ML estimates for possibly hypothetical materials (not simulated directly):

Within ML-r2SCAN, YNi3 on 3C-SiC (100) is found to have an interfacial energy of 1.27 J m-2.

Within ML-r2SCAN, Hf on N-terminated diamond (111) is found to have an interfacial energy of 0.78 J m-2.

W2B on Ge (100) was studied in ML-r2SCAN, where its interfacial energy equals 1.97 J m-2.

Zr5Pb3 on Ge (110) was studied in ML-r2SCAN, where its interfacial energy equals -0.49 J m-2.

Within ML-r2SCAN, PdH on AlN (10-10) is found to have an interfacial energy of 1.31 J m-2.

FePt on CdS(10-10) was studied in ML-r2SCAN, where its interfacial energy equals 1.64 J m-2.

Pd on H-terminated diamond(111) was studied in ML-r2SCAN, where its interfacial energy equals 0.48 J m-2.

Within ML-r2SCAN, IrSn on ZnO (0001) is found to have an interfacial energy of 1.12 J m-2.

V2B3 on SiGe(110) was studied in ML-r2SCAN, where its interfacial energy equals 1.59 J m-2.

Within ML-r2SCAN, PtSn on H-terminated diamond (100) is found to have an interfacial energy of 1.27 J m-2.

Within ML-r2SCAN, VNi3 on InAs (100) is found to have an interfacial energy of 0.90 J m-2.

Within ML-r2SCAN, Mo2B on AlGaAs2 (001) is found to have an interfacial energy of 1.67 J m-2.

IrSi on BAs (110) was studied in ML-r2SCAN, where its interfacial energy equals 1.54 J m-2.

Mo on GaSb(001) was studied in ML-r2SCAN, where its interfacial energy equals 1.25 J m-2.

Within ML-r2SCAN, TiIr3 on InAlAs2 (001) is found to have an interfacial energy of 0.87 J m-2.

Within ML-r2SCAN, ScNi2 on AlGaAs2 (001) is found to have an interfacial energy of 0.23 J m-2.